formula; space group; functional; electronic density of states at the Fermi level N(E_F) [per eV per atom]
Nb2C; Pnnm; ML-DFT-r2SCAN; 0.326
monoclinic Sc6GaAs2S3; C2/m; ML-DFT-r2SCAN; 0.285
trigonal CaDy4Y2Mg2O3; P-3m1; ML-r2SCAN+rVV10; 0.537
Ag2Bi; Fd-3m; ML-DFT-r2SCAN; 0.301